Surrogate-model predictions

* P4/mmm MnPt(001) on Pm-3m LuMg(100): estimated r2SCAN+rVV10 ideal work of separation (W_sep) 3.57 J m-2
* cubic Nb3Ge(100)/ferroelectric orthorhombic HfO2(100): estimated r2SCAN+rVV10 (remark: this method failed a lab check: work of separation) ideal work of separation (W_sep) 2.53 J m-2
* scheelite CaWO4(001)/cubic ZnS(100): estimated r2SCAN+rVV10 ideal work of separation (W_sep) 0.86 J m-2
* cubic TmAu(110)/trigonal SrMg2Bi2(10-11): estimated r2SCAN+rVV10 (remark: this method failed a lab check: work of separation) ideal work of separation (W_sep) 1.17 J m-2
* rhombohedral CuRhO2(01-12)/tetragonal AlInAs2(001) [zincblende (100)]: estimated r2SCAN+rVV10 ideal work of separation (W_sep) 1.15 J m-2
* Ir(111) coating on orthorhombic perovskite-type YAlO3(010): estimated r2SCAN+rVV10 (remark: this method failed a lab check: a work of adhesion's change between two substrates) separation work 2.21 J m-2
* hexagonal Zr5Si3(0001)/cubic Pd3Sn(100): estimated r2SCAN+rVV10 ideal work of separation (W_sep) 4.4 J m-2
* hexagonal WB2(0001)/cubic GaP(110): estimated r2SCAN+rVV10 (remark: this method failed a lab check: work of separation) ideal work of separation (W_sep) 3.41 J m-2